Estimated by a model fitted to DFT

Q: What does estimated HSE06 give for La on the Zr sublattice in the first coordination shell of the In_Zr substitutional defect in monoclinic ZrO2 (P21/c)?
A: The binding energy (positive if they attract) (In_Zr(+1) + La_Zr(0) → In_Zr–La_Zr(+1)) is 1.27 eV.

Task: estimate the ML-predicted HSE06 result for one C atom in place of a host Hf atom next to one Nb atom in place of a host Hf atom in monoclinic HfO2 (P21/c).
Answer: binding energy of the complex formed via C_Hf(+2) + Nb_Hf(+1) → C_Hf–Nb_Hf(+3) 0.19 eV